{"compound": "a-SiO₂/(Ti,Ce)Ox/a-HfO₂ (Ti:Ce = 75:25 in the interlayer)", "method": "ML-r2SCAN", "remark": "a learned potential made the glass; this method failed a lab check; the HfO2 is largely crystalline", "threshold shift [V]": -0.299}
{"compound": "a-SiO₂/(La,Yb)Ox/a-HfO₂ (La:Yb = 75:25 in the interlayer)", "method": "ML-r2SCAN", "remark": "a learned potential made the glass; this method failed a lab check; the HfO2 is largely crystalline", "threshold shift [V]": -0.557}
{"compound": "amorphous SiO₂–HfO₂ dielectric stack whose Mo–W–O interlayer contains 3.6×10¹⁴ cations per square centimetre (50% Mo and 50% W)", "method": "ML-r2SCAN", "remark": "a learned potential made the glass; this method failed a lab check; the HfO2 is largely crystalline", "threshold shift [V]": -0.217}
{"compound": "a-SiO₂/(Be,Y)Ox/a-HfO₂ (Be:Y = 75:25 in the interlayer)", "method": "ML-r2SCAN", "remark": "a learned potential made the glass; this method failed a lab check; the HfO2 is largely crystalline", "threshold shift [V]": -0.070}
{"compound": "amorphous SiO2/HfO2 with an oxide layer of 75% P and 25% La", "method": "ML-r2SCAN", "remark": "a learned potential made the glass; this method failed a lab check; the HfO2 is largely crystalline", "threshold shift [V]": -0.541}
{"compound": "a-SiO₂/(Po,Ta)Ox/a-HfO₂ (Po:Ta = 75:25 in the interlayer)", "method": "ML-r2SCAN", "remark": "a learned potential made the glass; this method failed a lab check; the HfO2 is largely crystalline", "threshold shift [V]": -0.865}
{"compound": "amorphous SiO2/HfO2 with an oxide layer of 75% Li and 25% Nb", "method": "ML-r2SCAN", "remark": "a learned potential made the glass; this method failed a lab check; the HfO2 is largely crystalline", "threshold shift [V]": -0.805}
{"compound": "a-SiO₂/(In,Ta)Ox/a-HfO₂ (In:Ta = 50:50 in the interlayer)", "method": "ML-r2SCAN", "remark": "a learned potential made the glass; this method failed a lab check; the HfO2 is largely crystalline", "threshold shift [V]": -0.124}